Estimates from a network trained on simulations for possibly hypothetical materials

We ran ML-r2SCAN with HSE06's shift on amorphous Zr0.75Ta0.25O2.125 (remark: a learned potential made the glass; this method failed a lab check) and found that its predicted optical gap E_opt from Tauc extrapolation is 4.88 eV. We ran ML-r2SCAN with HSE06 band edges on the Cu vacancy in Al21ZnCu9SiP14Se18 (space group P-3m1) (remark: further charges may be stable) and found that its trap level E_t − E_v (0/1−) is 0.20 eV. When WSeS (space group P-6m2) is calculated with ML-vdW-DF3-opt2, the enthalpy of formation is -0.68 eV per atom. We ran ML-r2SCAN+rVV10 on 1L PdSe2 in contact with Ti (0001) and found that its unrelaxed separation energy per unit area is 5.81 J/m^2. When the (310) surface plane of Sc2Rh5Si3 (space group Cmc2_1) is calculated with ML-r2SCAN, the work function Φ is 4.28 eV. We ran ML-r2SCAN with HSE06's shift on amorphous Zr64Al36 oxide (remark: a learned potential made the glass; this method failed a lab check) and found that its predicted optical gap E_opt from Tauc extrapolation is 5.27 eV. When a pair of B_Na and Na_B antisite defects in Na2B2S5 (space group Pnma) (charge: 0) is calculated with ML-r2SCAN, the close anti-site pair energy is 2.51 eV. We ran ML-r2SCAN on MgPd12Al3 (space group P4/mmm) and found that its predicted energy band gap is 0.00 eV.